Estimates for ideal, clean interfaces

Cd(0001) on CaMoO4(001) (scheelite structure) by ML-r2SCAN+rVV10 (remark: this method failed a lab check: a work of adhesion's change between two substrates) → work of separation (WoS) 0.4 J/m^2
Na (110)/TiSi₂ (111) (C49 structure) by ML-r2SCAN+rVV10 (remark: this method has passed no lab check, and failed one on pairs that react) → work of separation (WoS) 1.2 J/m^2
Ge (111) [Fd-3m]/SrWO₄ (112) [I4₁/a] by ML-r2SCAN+rVV10 → work of interfacial separation 0.8 J/m^2
Lu (10-11) [P6₃/mmc]/LaZn₅ (10-10) [P6/mmm] by ML-r2SCAN+rVV10 → work of interfacial separation 2.8 J/m^2
Ho (10-11) [P6₃/mmc]/TbVO₄ (100) [I4₁/amd] by ML-r2SCAN+rVV10 (remark: this method failed a lab check: work of separation) → work of interfacial separation 2.6 J/m^2
Mo₅Ge₃ (100) [I4/mcm]/MoB (001) [I4₁/amd] by ML-r2SCAN+rVV10 → work of interfacial separation 2.7 J/m^2
Pm-3n Mo3Ga(111) on Pnma MoGe2(001) by ML-r2SCAN+rVV10 → work of interfacial separation 4.3 J/m^2
La (111)/Ta-terminated TaN (0001) (ε-TaN structure) by ML-r2SCAN+rVV10 (remark: this method has passed no lab check, and failed one on pairs that react) → work of separation (WoS) 3.5 J/m^2
Cu (100) [Fm-3m]/CuCl (111)A [F-43m] by ML-r2SCAN+rVV10 (remark: this method failed a lab check: work of separation) → work of interfacial separation 0.6 J/m^2
LaMg₃ (111) [Fm-3m]/AlGaN₂ (110) [Pmc2₁] [wurtzite (10-10)] by ML-r2SCAN+rVV10 (remark: this method failed a lab check: work of separation) → work of interfacial separation 2.4 J/m^2
PdAs₂ (100) [Pa-3]/NaMgAs (001) [P4/nmm] by ML-r2SCAN+rVV10 (remark: this method failed a lab check: work of separation) → work of interfacial separation 0.6 J/m^2
InNbO₄ (110) [P2/c]/Rh₂O₃ (001) [Pbcn] by ML-r2SCAN+rVV10 → work of interfacial separation 1.6 J/m^2
LaSb (100) [Fm-3m]/SrPd₂ (111) [Fd-3m] by ML-r2SCAN+rVV10 → work of interfacial separation 1.4 J/m^2
Pnnm CaBr2(110) on Pnma Ca2Si(100) by ML-r2SCAN+rVV10 → work of interfacial separation 0.5 J/m^2
HfC (100) [Fm-3m]/ZnAl₂S₄ (100) [Fd-3m] by ML-r2SCAN+rVV10 (remark: this method failed a lab check: work of separation) → work of interfacial separation 0.8 J/m^2
Zr₂Ni (101) [I4/mcm]/CrB₄ (100) [Pnnm] by ML-r2SCAN+rVV10 → work of interfacial separation 5.5 J/m^2